Approximate values from a learned model for known or invented materials (not simulated directly):

Calculations on Ca3Ta on top of amorphous Al2O3 with ML-r2SCAN (remark: a learned potential made the glass) yield a work of separation W_sep without relaxation of 2.8 J/m^2. With ML-r2SCAN with HSE06 band edges, we obtain for N-site C in MgGeN2 (magnesium germanium nitride) in Pna21 (remark: further charges may be stable) a (+/0) charge transition level above the VBM of 0.6 eV. With ML-r2SCAN, we obtain for SrScMgPt2 in I-4m2 a bulk elastic modulus of 79 GPa. Calculations on the In0.5Al0.25Ga0.25As/InxAl1−xAs (x = 0.0625) heterojunction, strained to GaSb (001) with ML-HSE06+SOC (remark: this method failed a lab check) yield a CBO (In0.0625Al0.9375As relative to In0.5Al0.25Ga0.25As) of 0.5 eV. Calculations on Ta3V2 in I4/mmm with ML-r2SCAN yield a rigidity modulus of 62 GPa. With an ML model of a dielectric-dependent hybrid+SOC, we obtain for the SrxPb1−xHfO3 (x = 0.5)/PbHfO3 heterojunction, strained to SrZr0.5Hf0.5O3 (001) (remark: this method failed a lab check) a CBO (PbHfO3 relative to Sr0.5Pb0.5HfO3) of -0.8 eV. With ML-r2SCAN+rVV10, we obtain for the arsenene monolayer/NbN(100) interface an ideal work of separation (unrelaxed) of 1.4 J/m^2. With ML-r2SCAN, we obtain for NbNiPd6 in Fmmm an estimated VBM–CBM gap of 0.0 eV.